Surrogate-model predictions (not simulated directly)

We ran ML-r2SCAN+U on CaV(BO3)2 (P-6c2) and found that its hole effective mass mp* is 5.7 mₑ.